Predictions of a model fitted to DFT for real and hypothetical materials (not simulated directly):

When SrMoO$_4$(001) with a Ca(111) overlayer is calculated with ML-r2SCAN+rVV10 with HSE06 band edges, the electron barrier is 0.46 eV. When Zn(0001) on ScPO4(100) (zircon structure) is calculated with ML-r2SCAN+rVV10 with HSE06 band edges, the electron barrier is 1.70 eV. We ran ML-r2SCAN+rVV10 with HSE06 band edges on CuAu(101) on GaN(11−20) (wurtzite structure) and found that its electron barrier is 1.45 eV. We ran ML-r2SCAN+rVV10 with HSE06 band edges on Re(0001) on BeO(10−10) (wurtzite structure) and found that its electron barrier is 5.35 eV. We ran ML-r2SCAN+rVV10 with HSE06 band edges on ScN(001) with a V(110) overlayer and found that its electron barrier is -0.48 eV. We ran ML-r2SCAN+rVV10 with HSE06 band edges on baddeleyite-type ZrO$_2$(111) with a Pt$_3$Sn(111) overlayer and found that its electron barrier is 1.85 eV. When Al$_2$SiO$_5$(101) with a Hf(0001) overlayer is calculated with ML-r2SCAN+rVV10 with HSE06 band edges, the electron barrier is 2.21 eV. When Cd(0001) on ZnAl2O4(001) (spinel structure) is calculated with ML-r2SCAN+rVV10 with HSE06 band edges, the electron barrier is 2.25 eV. We ran ML-r2SCAN+rVV10 with HSE06 band edges on Pb(111) on LiAlO2(100) (γ-LiAlO2 structure) and found that its electron barrier is 2.32 eV. We ran ML-r2SCAN+rVV10 with HSE06 band edges on CaO(110) with a RuAl(110) overlayer and found that its electron barrier is 1.98 eV. We ran ML-r2SCAN+rVV10 with HSE06 band edges on Al$_2$SiO$_5$(101) with a Mg(0001) overlayer and found that its electron barrier is 1.94 eV. We ran ML-r2SCAN+rVV10 with HSE06 band edges on Bi(0001) on MgTiO3(0001) (ilmenite structure) and found that its electron barrier is 2.55 eV.